* Ce₃SiN₄ in I4/mcm: ML-r²SCAN incompressibility 143 GPa
* LaThZn₂As₂O₂ in P4mm: ML-r²SCAN estimated band gap E_g 0.04 eV